Task: estimate the ML-r2SCAN+rVV10 result for Tl2HgS4 in No. 82.
Answer: hole effective mass m_h* 0.98 m0

Task: estimate the ML-r2SCAN result for a-(SiO2)0.802(B2O3)0.102(Y2O3)0.096 (remark: a learned potential made the glass).
Answer: ε_s 5.57

Q: What does ML-r2SCAN+rVV10 with HSE06 band edges give for hexagonal CuI(11-20) deposited on Na3OCl(100)?
A: The E_v(CuI) - E_v(Na3OCl) is 1.33 eV.

Task: estimate the ML model of a dielectric-dependent hybrid + SOC result for the La0.5Bi0.5Al0.5Sc0.5O3–KTaO3 heterointerface, (001) orientation, at the in-plane lattice constant of KNbO3 (remark: this method failed a lab check).
Answer: E_v(La0.5Bi0.5Al0.5Sc0.5O3) - E_v(KTaO3) 0.77 eV